These calculated values have been blurred a little, so none is exact

ferroelectric orthorhombic hafnium oxide, Sc(Hf)–Sr(Hf) pair by approximate HSE06 (remark: the host may rearrange around Sc_Hf–Sr_Hf(+2); the host may rearrange around Sc_Hf–Sr_Hf(+1)) -> transition level above valence band (+2/+1) 0.46 eV
wurtzite gallium nitride (P63mc, #186), Sc(Ga)–Ga(i) pair by approximate HSE06 (remark: Sc_Ga–Ga_i(+1) has rearranged away from the named sites) -> binding energy (positive if they attract) (Sc_Ga(0) + Ga_i(+1) → Sc_Ga–Ga_i(+1)) 0.18 eV
4H-silicon carbide, silver diffusing interstitially, +1 charge state by approximate r2SCAN -> migration barrier (within the (0 0 1) plane) 0.2 eV
wurtzite aluminum nitride, O(N)–Si(Al) pair by approximate HSE06 -> binding energy (positive if they attract) (O_N(-1) + Si_Al(+1) → O_N–Si_Al(0)) 1.43 eV